Learned estimates of DFT results for known or invented materials (not simulated directly):

When K6MgO4 [P63mc] is calculated with ML-r²SCAN, the electron mass (in the ab plane) is 0.51 m_e.

When NiSb2O6 [P42/mnm] is calculated with ML-r2SCAN+U, the electron mass (in the ab plane) is 0.288 m_e.

When the potassium iron bromide K$_3$Fe$_2$Br$_9$ [P$\bar{3}$m1] is calculated with ML-r2SCAN+U+rVV10, the electron mass (in the ab plane) is 2.05 m_e.

When MnGeO$_4$ [I$\bar{4}$m2] is calculated with ML-r2SCAN+U, the electron mass (in the ab plane) is 0.59 m_e.